Surrogate-model predictions

ceria (CeO₂), vacancy on the O sublattice adjacent to a P atom occupying a Ce lattice site by ML-estimated HSE => pair binding energy (positive means attraction) for neutral defects 0.97 eV
α-quartz GeO2 (space group P3121), P on O's site next to W on Ge's site by ML-estimated HSE => pair binding energy (positive means attraction) for n-type limit, EF = Ec 0.98 eV
zinc-blende CdTe (space group F-43m), Al on Cd's site next to interstitial Li by ML-estimated HSE => pair binding energy (positive means attraction) for neutral defects -0.35 eV
zinc-blende SZn, C atom occupying a Zn lattice site adjacent to a Br atom occupying a S lattice site by ML-HSE => pair binding energy (positive means attraction) for Br(S)⁺ + C(Zn)²⁻ ⇌ (Br(S)–C(Zn))⁻ 2.01 eV
rhombohedral perovskite AlLaO₃, interstitial H atom adjacent to a Ta atom occupying an Al lattice site by surrogate HSE => pair binding energy (positive means attraction) for Ta(Al)⁺ + Hᵢ⁻ ⇌ (Ta(Al)–Hᵢ)⁰ 0.99 eV
BN (space group F4̄3m), Sn atom occupying a B lattice site adjacent to a C atom occupying a N lattice site by surrogate HSE => pair binding energy (positive means attraction) for p-type limit, EF = Ev 0.52 eV
WS2 (space group P63/mmc), Ta migration by the interstitial mechanism, bulk 2H, charge +2 by estimated r²SCAN => migration barrier 1.48 eV
4H-CSi (space group P6₃mc), interstitial O atom adjacent to a Sn atom occupying a Si lattice site by surrogate HSE (remark: shallow levels aren't counted) => transition level ε(+/0) measured down from the CBM 2.75 eV
m-O₂Zr, Sc atom occupying a Zr lattice site adjacent to an In atom occupying a Zr lattice site by ML-estimated HSE => pair binding energy (positive means attraction) for In(Zr)⁻ + Sc(Zr)⁻ ⇌ (In(Zr)–Sc(Zr))²⁻ -0.14 eV
GaInO₄Zn (space group P2/m), Al atom occupying a Zn lattice site adjacent to an Ag atom occupying an In lattice site, ordered alloy by estimated HSE => pair binding energy (positive means attraction) for neutral defects 2.67 eV
diamond cubic Si (space group Fd3̄m), Sr at a substitutional site adjacent to Pt at a substitutional site by surrogate HSE => pair binding energy (positive means attraction) for neutral defects 1.77 eV
hexagonal GaN, interstitial K atom adjacent to a Fe atom occupying a Ga lattice site by surrogate HSE => pair binding energy (positive means attraction) for Fe(Ga)⁰ + Kᵢ⁺ ⇌ (Fe(Ga)–Kᵢ)⁺ 0.11 eV
zinc-blende TeZn, Gaᵢ diffusion, 1+ charge state by estimated r²SCAN => migration barrier 1 eV
monoclinic HfO2 (space group P21/c), Ca on Hf's site next to Te on O's site by estimated HSE (remark: shallow levels aren't counted) => transition level ε(2+/0) measured from the VBM 1.86 eV
zinc-blende GaAs (space group F-43m), Cu on Ga's site next to interstitial Cr by surrogate HSE (remark: shallow levels aren't counted) => transition level ε(0/−) measured from the VBM 0.81 eV
2H-MoS₂, Na atom occupying a Mo lattice site adjacent to a C atom occupying a S lattice site by estimated HSE (remark: shallow levels aren't counted) => transition level ε(−/2−) measured from the VBM 1.05 eV
β-N₄Si₃, S atom occupying a N lattice site adjacent to an Al atom occupying a Si lattice site by ML-HSE (remark: shallow levels aren't counted) => transition level ε(+/0) measured from the VBM 0.16 eV
cubic O₃Y₂, interstitial Cu atom adjacent to an interstitial Cu atom by surrogate HSE (remark: shallow levels aren't counted) => transition level ε(0/2−) measured from the VBM 5.19 eV
alpha-Al₂O₃ (space group R3̄c), interstitial Cr atom adjacent to a Hf atom occupying an Al lattice site by ML-predicted HSE (remark: shallow levels aren't counted) => transition level ε(2+/+) measured from the VBM 4.27 eV
β-Ga₂O₃, W–vacancy pair moving on the Ga sublattice, 2- charge state by ML-HSE => migration barrier 2.97 eV
alpha-quartz O₂Si (space group P3₂21), Li atom occupying a Si lattice site adjacent to a C atom occupying an O lattice site by estimated HSE => pair binding energy (positive means attraction) for C(O)²⁺ + Li(Si)⁰ ⇌ (C(O)–Li(Si))²⁺ 9.49 eV
bixbyite O₃Sc₂, Asᵢ diffusion, 5+ charge state by estimated HSE => migration barrier 2.25 eV
diamond-cubic Ge, interstitial Cu atom adjacent to an interstitial C atom by estimated HSE => pair binding energy (positive means attraction) for Cᵢ⁰ + Cuᵢ⁺ ⇌ (Cᵢ–Cuᵢ)⁺ 0.65 eV
rock-salt MgO, interstitial vanadium atom adjacent to an interstitial N atom by ML-HSE (remark: shallow levels aren't counted) => transition level ε(4+/3+) measured from the VBM 0.59 eV
C (space group Fd3̄m), Ti at a substitutional site adjacent to O at a substitutional site by ML-predicted HSE (remark: shallow levels aren't counted) => transition level ε(2+/+) measured from the VBM 0.2 eV
bixbyite In₂O₃, Crᵢ diffusion, 1+ charge state by ML-HSE => migration barrier 0.73 eV
HfSiO4 (space group I41/amd), Al on Si's site next to Sc on Si's site by surrogate HSE => pair binding energy (positive means attraction) for Al(Si)⁺ + Sc(Si)⁺ ⇌ (Al(Si)–Sc(Si))²⁺ 0.48 eV
zinc-blende InP (space group F4̄3m), interstitial Li atom adjacent to an Ag atom occupying an In lattice site by estimated HSE => pair binding energy (positive means attraction) for p-type limit, EF = Ev 0.31 eV
rutile O₂Sn, interstitial Ni atom adjacent to an Al atom occupying a Sn lattice site by surrogate HSE (remark: shallow levels aren't counted) => transition level ε(+/0) measured from the VBM 2.48 eV
tetragonal OSn, Sr atom occupying a Sn lattice site adjacent to a Ga atom occupying a Sn lattice site by surrogate HSE (remark: shallow levels aren't counted) => transition level ε(0/−) measured from the VBM 0.21 eV
cubic AsB (space group F4̄3m), interstitial vanadium atom adjacent to a Ta atom occupying a B lattice site by estimated HSE (remark: shallow levels aren't counted) => transition level ε(2+/+) measured down from the CBM 1.24 eV
wurtzite AlN (space group P6₃mc), interstitial K atom adjacent to a Zr atom occupying an Al lattice site by ML-estimated HSE => pair binding energy (positive means attraction) for Zr(Al)⁰ + Kᵢ⁺ ⇌ (Zr(Al)–Kᵢ)⁺ 0.38 eV